crystal & functional & remark & work of separation [J/m²] \\
\hline
interface between AgMg(110) and α-silicon nitride-structured Si$_{3}$N$_{4}$(0001) & ML-r2SCAN+rVV10 & this method failed a lab check & 1.75 \\
interface between Ru(0001) and Mo$_{2}$N(001) & ML-r2SCAN+rVV10 & this method failed a lab check & 4.22 \\
Cr(110) on B-ended NbB2(0001) (aluminium diboride structure) & ML-r2SCAN+rVV10 & this method failed a lab check & 5.00 \\
interface between Nb(110) and C54-structured TiSi$_{2}$(111) & ML-r2SCAN+rVV10 & this method failed a lab check & 3.99 \\
interface between Os(0001) and PbF$_{2}$(110) & ML-r2SCAN+rVV10 & this method failed a lab check & 0.75 \\
interface between Cr(110) and LiTaO$_{3}$(11$\bar{2}$0) & ML-r2SCAN+rVV10 & this method failed a lab check & 2.16 \\
interface between Au(001) and TiN(001) & ML-r2SCAN+rVV10 & this method failed a lab check & 1.80 \\
Cu3Au(111) on Ta2B(101) (CuAl2 structure) & ML-r2SCAN+rVV10 & this method failed a lab check & 3.76 \\
CuZn(110) on V-ended V3Si(001) (A15 structure) & ML-r2SCAN+rVV10 & this method failed a lab check & 3.39 \\
interface between Ru(0001) and Mo-ended Mo$_{2}$B(001) & ML-r2SCAN+rVV10 & this method failed a lab check & 5.77 \\
interface between Bi(0001) and YPO$_{4}$(100) & ML-r2SCAN+rVV10 & this method failed a lab check & 0.34 \\
Al(111) on Hf-ended HfB2(0001) (aluminium diboride structure) & ML-r2SCAN+rVV10 & this method failed a lab check & 3.76 \\
Pt(001) on OsO2(101) (rutile structure) & ML-r2SCAN+rVV10 & this method failed a lab check & 2.40 \\
interface between Co(0001) and MoO$_{2}$(100) & ML-r2SCAN+rVV10 & this method failed a lab check & 1.93 \\
interface between TiN(001) and SrSnO$_{3}$(001) & ML-r2SCAN+rVV10 & this method failed a lab check & 2.04 \\
interface between Hf(0001) and Sr-ended SrHfO$_{3}$(010) & ML-r2SCAN+rVV10 & this method failed a lab check & 1.44 \\